film of ZnF$_2$(110) [P4$_2$/mnm] on PbCl$_2$(100) [Pnma] / ML-r2SCAN+rVV10 with HSE06 band edges / valence offset (film less substrate): -1.77 eV
Zn3HgS4 (P-6m2), (11-20) surface / ML-r²SCAN / surface energy: 0.38 J/m²
KAgS (Cmcm, no. 63) / ML-r2SCAN+rVV10 / mean electron mass: 0.49 electron masses
amorphous Zn$_{37.2}$P$_{8.1}$Si$_{2.4}$O$_{32.4}$N$_{19.9}$ / ML-r2SCAN+rVV10 (remark: a learned potential made the glass) / formation energy: -1.34 eV/atom
Ti3Be4Cu4O10F7 (P2/c) / ML-r2SCAN+U / bulk modulus: 151 GPa
amorphous molybdenum-germanium-sulfur (3 at.% Mo, 7 at.% Ge and 90 at.% S) / ML-r2SCAN with HSE06's shift (remark: a learned potential made the glass; this method failed a lab check) / predicted Tauc gap: 2.19 eV
Bi(0001)/1L-TiS$_3$ junction / ML-r2SCAN+rVV10 with HSE06 band edges (remark: this method failed a lab check) / electron barrier: 0.24 eV
NaCuBr2 (I41/amd), (001) surface / ML-r2SCAN+U+rVV10 / ionization potential: 5.29 eV
Mg4TeSe2S (I-42m), (103) surface / ML-r²SCAN / surface energy: 0.63 J/m²
InSnBr2Si (C2/c) / ML-r2SCAN+rVV10 / hole mass: 0.54 m_e
CuNbS$_3$ (Pnma, no. 62), Ti$_{Nb}$, defect formation energy minimized over growth conditions / ML-r2SCAN with HSE06 band edges (remark: further charges may be stable) / formation energy with Fermi level in mid gap: 0.43 eV
Mg14CrCu (P-6m2), (10-12) surface / ML-r²SCAN / surface energy: 0.78 J/m²
film of Ge(100) [Fd$\bar{3}$m] on Sr$_2$Ge(001) [Pnma] / ML-r2SCAN+rVV10 with HSE06 band edges / valence offset (film less substrate): 0.24 eV
CuMg$_2$InS$_4$ (I$\bar{4}$2m, no. 121), Ni$_{Mg}$ / ML-r2SCAN with HSE06 band edges (remark: further charges may be stable) / transition level above valence band (+1/0): 0.53 eV
(010) Y$_4$In$_2$RhSe$_2$ surface (Cmcm, no. 63) / ML-r²SCAN / work function: 3.13 eV
LiAg$_3$S$_3$ (F$\bar{4}$3m, no. 216) / ML-r²SCAN / bulk modulus: 56 GPa
film of ZnIn$_2$Te$_4$(100) [I$\bar{4}$] on RbTmO$_2$(10$\bar{1}$1) [R$\bar{3}$m], fit 2 / ML-r2SCAN+rVV10 with HSE06 band edges (remark: 4f levels left out) / valence offset (film less substrate): 1.05 eV
bilayer ZnTeO3(Cu2O) / ML-r2SCAN+rVV10 (remark: this method failed a lab check) / work of separation: 0.448 J/m²
silver monofluorophosphate (C2/c, no. 15), N$_{O}$ / ML-HSE (remark: further charges may be stable) / transition level above valence band (+1/0): 0.04 eV
Ti$_2$Cu$_3$/ZnS(001) interface / ML-r²SCAN / interface energy: -0.47 J/m²
Cr$_3$Co$_2$In$_3$ (P$\bar{6}$2m, no. 189) / ML-r²SCAN / bulk modulus: 96 GPa
(013) AlMoB surface (Fmmm, no. 69) / ML-r²SCAN / work function: 4.53 eV
YNi$_3$P$_2$ (C2/m, no. 12) / ML-HSE / predicted band gap: 0.00 eV
CaSO$_4$·H$_2$O (C2/c, no. 15), V$_{Ca}$, defect formation energy minimized over growth conditions / ML-r2SCAN with HSE06 band edges (remark: further charges may be stable) / formation energy with Fermi level in mid gap: -0.35 eV